Surrogate-model predictions

ML-estimated HSE06 hybrid DFT run on 4H-CSi in P6_3mc, vanadium dopant on a Si site adjacent to a K interstitial (remark: shallow levels aren't counted) finished: transition level above valence band (+1/0) = 1.46 eV
ML-HSE06 run on monoclinic ZrO2, 1NN complex of Mo substituting for Zr with Y on the Zr sublattice finished: binding energy (positive if they attract) (Fermi level at the conduction band's bottom) = -0.13 eV
ML-r2SCAN run on LiTaO3, mobile interstitial Mn in the +2 charge state, rhombohedral finished: hopping barrier for long-range diffusion = 1.37 eV
ML-estimated HSE06 run on alpha-quartz SiO2 in P3221, Al on Si's site next to interstitial H finished: binding energy (positive if they attract) (Al_Si(-1) + H_i(+1) → Al_Si–H_i(0)) = 1.68 eV
surrogate HSE06 run on anatase TiO2, Ge at a site normally held by Ti as a nearest neighbour of Al occupying one Ti site finished: binding energy of the -1 complex = 0.06 eV
ML-estimated r2SCAN run on HfO2, Fe_int, q = 0, monoclinic finished: migration enthalpy = 2.34 eV
estimated HSE06 run on zinc-blende CdTe in F-43m, extra Cu atom between lattice sites next to one Ga atom in place of a host Cd atom finished: binding energy associated with Ga_Cd(+1) + Cu_i(+1) → Ga_Cd–Cu_i(+2) = -0.25 eV
surrogate r2SCAN run on Cu2O, B_int, q = -1, cuprite finished: kinetic barrier to long-range diffusion = 1.13 eV
ML-HSE06 run on zinc-blende GaAs, La on Ga's site next to interstitial H finished: binding energy of the -1 complex = 0.29 eV
ML-estimated HSE06 run on MgO in Fm-3m, H atom at an interstitial site beside substitutional S on the O sublattice finished: pair binding energy for a Fermi level at the conduction band's bottom = 0.26 eV
ML-HSE06 run on theta-Al2O3 in C2/m, C on the O sublattice and an extra Fe atom between lattice sites side by side finished: binding energy at E_F = the valence band's top = -3.31 eV
surrogate HSE06 run on litharge-type SnO, Pd on interstitial sites carrying total charge +2 finished: diffusion barrier = 0.87 eV